Approximate values from a learned model for known or invented materials (not simulated directly)

Formula & Space group & Theory & Result \\
\hline
UHf4C5 & No. 12 & ML-r2SCAN, quasi-harmonic to first order & r2SCAN-calculated average linear thermal expansivity at T = 300 K 5.6 10⁻⁶/K \\
Lu3MgC & No. 221 & ML-r2SCAN, quasi-harmonic to first order & r2SCAN-calculated average linear thermal expansivity at T = 300 K 8.2 10⁻⁶/K \\
Sr3Cu2Sb4 & C2/m & ML-r2SCAN, quasi-harmonic to first order & r2SCAN-calculated average linear thermal expansivity at T = 300 K 16.6 10⁻⁶/K \\
ZnEu2O4 & No. 141 & ML-r2SCAN, quasi-harmonic to first order & r2SCAN-calculated average linear thermal expansivity at T = 300 K 8.2 10⁻⁶/K \\
Zn3GaN3 & No. 10 & ML-DFT (r2SCAN) & mean linear CTE at 300 K 9.8 10⁻⁶/K \\
Mn2GaCr3Se8 & No. 166 & ML-r2SCAN, quasi-harmonic to first order & r2SCAN-calculated average linear thermal expansivity at T = 300 K 8.5 10⁻⁶/K \\
Eu12O15N2 & R32 & ML-r2SCAN, quasi-harmonic to first order & r2SCAN-calculated average linear thermal expansivity at T = 300 K 9.2 10⁻⁶/K \\
Ba2CuO3 & No. 71 & ML-DFT (r2SCAN) & mean linear CTE at 300 K 13.1 10⁻⁶/K \\
Zn2SiO4-I & - & ML-DFT (r2SCAN) & mean linear CTE at 300 K 0.5 10⁻⁶/K \\
Os2AlB2 & No. 65 & ML-r2SCAN, quasi-harmonic to first order & r2SCAN-calculated average linear thermal expansivity at T = 300 K 6.3 10⁻⁶/K \\
Dy2MgS4 & No. 12 & ML-r2SCAN+rVV10 & mean linear CTE at 300 K 10.2 10⁻⁶/K \\
PbGe2Br6 & No. 205 & ML-r2SCAN, quasi-harmonic to first order & r2SCAN-calculated average linear thermal expansivity at T = 300 K 29.5 10⁻⁶/K \\